Surrogate-model predictions

| formula | symmetry | system | functional | stabilization energy of the pair in B_Al(+1) + In_Al(0) → B_Al–In_Al(+1) [eV] |
|---|---|---|---|---|
| wurtzite AlN | P63mc | complex of B at an Al site and substitutional In on the Al sublattice | ML-predicted HSE06 | 0.28 |